monoclinic Rh2FeTi2Ge2 in P2/m by ML-r²SCAN => modulus of the electron spin polarization P(EF) 0.1 %
orthorhombic NiFeZr2 in Pmma by ML-r²SCAN => modulus of the electron spin polarization P(EF) 3.6 %
orthorhombic W2NiO6 in Imm2 by ML-r²SCAN => modulus of the electron spin polarization P(EF) 2.3 %
U3Zn2Co9 in C2/c by ML-r²SCAN => modulus of the electron spin polarization P(EF) 44.8 %